Rough figures, taken from calculations and perturbed at random

* hexagonal La2O3, complex of a F_O substitution and the La vacancy: approximate HSE06 (remark: the host may rearrange around F_O–v_La(0); F_O–v_La can rearrange into a lower defect) 0/-2 ionization level above the VBM 1.24 eV
* monoclinic HfO2, S on the O sublattice and a vacancy left by a missing O atom on neighbouring sites: approximate HSE06 (remark: S_O–v_O(+8) is lower with its parts further apart; S_O–v_O(+8) has rearranged away from the named sites; S_O–v_O(+8) may not be converged; S_O–v_O(+6) is lower with its parts further apart; S_O–v_O(+6) has rearranged away from the named sites; S_O–v_O(+6) may not be converged; the host may rearrange around S_O–v_O(+6); the host may rearrange around S_O–v_O(+8); a level of S_O–v_O may be missing) transition level for +8/+6 relative to the VBM 0.42 eV
* ZnO in P63mc, diffusing Br interstitials, q = -1, wurtzite: approximate HSE06 diffusion barrier (in all three dimensions) 0.74 eV
* HfZrO4 in Pc, 1NN complex of Si at a site normally held by Hf with a single Al atom replacing Zr, an ordered alloy: approximate HSE06 energy released by the reaction Al_Zr(-1) + Si_Hf(0) → Al_Zr–Si_Hf(-1) 0.66 eV
* SiGe, ordered as zinc blende (the real alloy is random), nearest-neighbour pair of Sn at a site normally held by Ge and interstitial H: approximate HSE06 (remark: Sn_Ge–H_i(+1) can rearrange into a lower defect) +1/-1 ionization level above the VBM 0.21 eV
* germanium, N on Ge's site next to a vacancy of Ge: approximate HSE06 complex binding energy, N_Ge(0) + v_Ge(-1) → N_Ge–v_Ge(-1) 1.6 eV
* diamond cubic Si in Fd-3m, boron on the silicon site paired with phosphorus on the silicon site: approximate HSE06 binding energy for B_Si(-1) + P_Si(+1) → B_Si–P_Si(0) 0.38 eV
* rhombohedral LaAlO3, mobile interstitial Be, q = +2: approximate r2SCAN migration barrier (in all three dimensions) 0.88 eV
* rutile SnO2 in P42/mnm, In-on-Sn substitution paired with one N atom in place of a host O atom at nearest-neighbour distance: approximate HSE06 (remark: N_O(+4) may not be converged; the host may rearrange around N_O(+4)) charge-conserving binding energy for In_Sn(-1) + N_O(+4) → In_Sn–N_O(+3) 2.8 eV
* ZnTe, Cu substituting Zn and migrating via a Zn vacancy in charge state -2, zinc-blende, unpaired electrons: 1: approximate r2SCAN (remark: At the lowest form or the saddle a carrier is only weakly bound, and spreads over much of the supercell) migration barrier (in all three dimensions) 1.37 eV
* molybdenite (MoS2) in P63/mmc, H interstitial adjacent to P occupying one S site: approximate HSE06 association energy for P_S(-1) + H_i(+1) → P_S–H_i(0) 1.83 eV
* SrTiO3 in I4/mcm, interstitial Zr diffusion, tetragonal, charge +4: approximate r2SCAN diffusion barrier (in all three dimensions) 2.34 eV
* α-Al2O3, first-neighbour pair formed by a single Hf atom replacing Al and substitutional F on the O site: approximate HSE06 ε(+1/0) − E_V 6.87 eV
* diamond, interstitial Si atoms, q = 0, unpaired electrons: 2: approximate HSE06 (remark: If the spin changes on the way, to 0 unpaired electrons, the barrier in r2SCAN could be as low as 4.75 eV; If the spin changes on the way, to 0 unpaired electrons, the barrier in HSE06 could be as low as 4.83 eV, or lower if opposite spins part) energy barrier for diffusion (excluding formation) (in all three dimensions) 7.01 eV
* 4H-SiC, C monovacancy immediately neighbouring N substituting for C: approximate HSE06 binding energy of the complex formed via N_C(+1) + v_C(-2) → N_C–v_C(-1) 1.98 eV
* wurtzite AlN in P63mc, complex of Ge at an Al site and Mg replacing an Al atom: approximate HSE06 binding energy for Ge_Al(+1) + Mg_Al(0) → Ge_Al–Mg_Al(+1) 0.09 eV
* zinc-blende GaAs, O substituting for As as a nearest neighbour of the Ga vacancy: approximate HSE06 (remark: v_Ga can rearrange into a lower defect) binding energy of the complex formed via O_As(+1) + v_Ga(-1) → O_As–v_Ga(0) 1.47 eV
* alpha-quartz SiO2 in P3221, N at an O site paired with a missing O atom: approximate HSE06 (remark: N_O–v_O(0) has rearranged away from the named sites) equilibrium binding energy at mid-gap 1.7 eV
* bixbyite In2O3 in Ia-3, nearest-neighbour pair of C substituting for O and W on the In sublattice: approximate HSE06 (remark: C_O–W_In(+6) has rearranged away from the named sites; the host may rearrange around C_O–W_In(+6); C_O–W_In(+6) may not be converged; C_O–W_In(+5) has rearranged away from the named sites; the host may rearrange around C_O–W_In(+5); C_O–W_In(+5) may not be converged; a level of C_O–W_In may be missing) transition level above valence band (+6/+5) 1.23 eV
* cubic Y2O3 in Ia-3, F on O's site next to Si on Y's site: approximate HSE06 defect-pair binding energy for F_O(-1) + Si_Y(-1) → F_O–Si_Y(-2) 1.12 eV
* crystalline InGaZnO4, with Ga and Zn ordered in rows, Sn_In-O_i pair: approximate HSE06 thermodynamic charge transition level (+2/+1) from the valence band -0.18 eV
* baddeleyite (ZrO2), nearest-neighbour configuration of Al substituting for Zr and F at a site normally held by O: approximate HSE06 binding energy with the Fermi level at mid-gap 0.7 eV
* zircon, ZrSiO4, F_O-V_O pair: approximate HSE06 binding energy (positive if they attract) (between neutral defects) 0.51 eV
* Si2N2O in Cmc21, F_N + V_N complex [+3], orthorhombic: approximate r2SCAN (remark: r2SCAN's barrier changed by -0.31 eV from the smaller supercell to the larger, so it may not be converged in the cell's size; The guest and the vacancy have formal charges of one sign, so they may repel, and be kept together only by the definition; At the highest saddle the closed shell isn't the lowest electronic state) diffusion barrier (along [0 1 0]) 3.85 eV
* HfSiO4 in I41/amd, Ti on the Hf site next to a vacancy on the O site: approximate HSE06 (remark: some electrons of Ti_Hf–v_O(-3) may be the host's own) location of ε(-2/-3) above the valence band edge 6.95 eV
* wurtzite GaN in P63mc, F_N-In_Ga pair: approximate HSE06 transition level above valence band (+2/0) 1.95 eV
* NiSi, interstitial O atoms, orthorhombic: approximate r2SCAN long-range migration barrier (along [0 1 0]) 0.4 eV
* fluorite CaF2, La atom occupying a Ca site next to a V_Ca vacancy: approximate HSE06 (remark: the host may rearrange around La_Ca–v_Ca(+2); a lower state of La_Ca–v_Ca(+2) may be missing; the host may rearrange around La_Ca–v_Ca(+1)) transition level above valence band (+2/+1) 0.79 eV
* tetragonal GeO2, Ga at a site normally held by Ge with substitutional Ga on the Ge site as its nearest neighbour: approximate HSE06 ε(0/-1) above the valence band maximum 0.28 eV
* bulk 2H-WS2, substitutional C on the S sublattice: approximate HSE06 location of ε(-1/-2) above the valence band edge 1.26 eV
* anatase TiO2 in I41/amd, Nb_Ti-H_i pair: approximate HSE06 binding energy for all-neutral constituents -0.36 eV
* zinc-blende GaSb, Na interstitial in charge state +1: approximate HSE06 migration energy (in all three dimensions) 1.59 eV